ML estimates for materials that may not exist (not simulated directly).

compound & method & remark & effective workfunction Φ_eff [eV] \\
\hline
crystalline Pd₃Zr/a-Al₂O₃ & ML-DFT-r2SCAN & a learned potential made the glass; this method failed a lab check & 4.3 \\